Rough figures, taken from calculations and perturbed at random

formula & symmetry & system & functional & remark & result \\
\hline
wurtzite GaN & P63mc & C on N's site & approximate HSE06 & - & acceptor ionization energy (0/-1) 1.06 eV \\
cubic magnesium oxide (MgO) & Fm-3m & vacancy-Al pair (v$_{Mg}$–Al$_{Mg}$) & approximate HSE06 & - & binding energy of the complex (positive if bound) for Al$_{Mg}$ (q = +1) + v$_{Mg}$ (q = 0) → (Al$_{Mg}$–v$_{Mg}$) (q = +1) 0.15 eV \\
α-quartz SiO2 & P3221 & vacancy of O next to a vacancy of Si & approximate HSE06 & a lower state of v_O–v_Si(+2) may be missing; v_O–v_Si(+2) may not be converged & (+2/0) transition level above the valence band 1.41 eV \\
cubic Y2O3 & Ia-3 & F on O's site next to Hf on Y's site & approximate HSE06 & - & binding energy of the complex (positive if bound) for F$_{O}$ (q = -1) + Hf$_{Y}$ (q = +1) → (F$_{O}$–Hf$_{Y}$) (q = 0) 0.34 eV \\
α-alumina & - & Y-N pair (Y$_{Al}$–N$_{O}$) & approximate HSE06 & - & binding energy of the complex (positive if bound) for N$_{O}$ (q = 0) + Y$_{Al}$ (q = 0) → (N$_{O}$–Y$_{Al}$) (q = 0) 0.57 eV \\
orthorhombic yttrium fluoride (YF$_{3}$) & Pnma & interstitial N diffusion, orthorhombic, 3- charge state & approximate r2SCAN & r2SCAN's barrier changed by +0.31 eV from the smaller supercell to the larger, so it may not be converged in the cell's size & migration energy (E$_{m}$) parallel to [0 0 1] 1.34 eV \\
orthorhombic hafnium oxide (HfO$_{2}$) & Pca2$_{1}$ & Ta-Sr pair (Ta$_{Hf}$–Sr$_{Hf}$) & approximate HSE06 & the host may rearrange around Sr_Hf–Ta_Hf(+1) & (+1/-1) transition level above the valence band 0.8 eV \\
β-gallium oxide & C2/m & Li-Cl pair (Li$_{Ga}$–Cl$_{O}$) & approximate HSE06 & - & binding energy of the complex (positive if bound) for neutral defects 4.48 eV \\
monoclinic IGZO (InGaZnO$_{4}$) & P2/m & oxygen–indium divacancy (v$_{O}$–v$_{In}$), ordered alloy phase & approximate HSE06 & the host may rearrange around v_In–v_O(+2); a lower state of v_In–v_O(+2) may be missing; the host may rearrange around v_In(0) & binding energy of the complex (positive if bound) for v$_{In}$ (q = 0) + v$_{O}$ (q = +2) → (v$_{In}$–v$_{O}$) (q = +2) 1.07 eV \\
GeO2 & P3121 & Zr migration by the interstitial mechanism, α-quartz, charge +2 & approximate HSE06 & At the highest saddle the closed shell isn't the lowest electronic state & migration energy (E$_{m}$) parallel to [0 0 1] 3.02 eV \\
YOF & R-3m & C migration by the interstitial mechanism, rhombohedral, charge +4 & approximate r2SCAN & In r2SCAN a form with the displaced host atom further from the guest, or the host further rearranged, lies up to 0.2 eV below the lowest compact form; In r2SCAN the search met a form with two or more host atoms on other elements' sites, 1.8 eV under the path's top & (0 0 1) in-plane migration barrier 1.29 eV \\
monoclinic zirconia & P2$_{1}$/c & H-vacancy pair (H$_{i}$–v$_{O}$) & approximate HSE06 & the atom fills the vacancy & acceptor ionization energy (0/-1) 5.26 eV \\
wurtzite aluminum nitride & - & Sc-O pair (Sc$_{Al}$–O$_{N}$) & approximate HSE06 & - & binding energy of the complex (positive if bound) for Fermi energy at mid-gap 0.36 eV \\
silicon-I & - & N-Sn pair (N$_{i}$–Sn$_{Si}$) & approximate HSE06 & - & (+1/0) donor level above the valence band 0.4 eV \\
diamond-cubic germanium & Fd-3m & C-Bi pair (C$_{Ge}$–Bi$_{Ge}$) & approximate HSE06 & - & binding energy of the complex (positive if bound) for neutral defects 0.17 eV \\
hexagonal silicon nitride (Si$_{3}$N$_{4}$) & P6$_{3}$/m & interstitial Al diffusion, β-phase, 3+ charge state & approximate r2SCAN & - & migration energy (E$_{m}$) parallel to [0 0 1] 0.02 eV \\